Rough figures, taken from calculations and perturbed at random

Ag_i migration in bulk 2H-tungsten diselenide (q = +1) was studied in approximate HSE06 hybrid DFT, where its migration barrier within the (0 0 1) plane equals 1.05 eV.

Ag_i migration in fluorite-type calcium fluoride (q = +1) was studied in approximate HSE06 hybrid DFT (remark: r2SCAN's barrier changed by -0.33 eV from the smaller supercell to the larger, so it may not be converged in the cell's size), where its 3D migration energy barrier E_m equals 1.84 eV.

Within approximate r2SCAN meta-GGA, Al_i migration in hexagonal boron nitride (q = +1) is found to have a migration barrier within the (0 0 1) plane of 0.68 eV.

Within approximate r2SCAN meta-GGA, the Te–vacancy pair moving on the As sublattice in aluminum arsenide (q = +2) (remark: The guest and the vacancy have formal charges of one sign, so they may repel, and be kept together only by the definition) is found to have a 3D migration energy barrier E_m of 3.16 eV.

Within approximate HSE06 hybrid DFT, Zn_i migration in ordered ferroelectric Hf0.5Zr0.5O2 (q = +2) is found to have a barrier to migration in the [1 0 0] direction of 1.26 eV.